Machine-learning estimates, not calculations

When the hexagonal WC(10-10)/orthorhombic NiSi(001) interface is calculated with ML-r²SCAN+rVV10, the work of separation is 3.52 J/m².

When Im-3m Ta(100) on P-6m2 WN(10-10) is calculated with ML-r²SCAN+rVV10, the work of separation is 4.1 J/m².

We ran ML-r²SCAN+rVV10 on the tetragonal CuMnAs(001)/monoclinic GaTe(20-1) interface (remark: this method failed a lab check: work of separation) and found that its work of separation is 0.7 J/m².

When the tetragonal Ta2Se(001)/tetragonal CsN3(101) interface is calculated with ML-r²SCAN+rVV10 (remark: this method failed a lab check: work of separation), the work of separation is 0.25 J/m².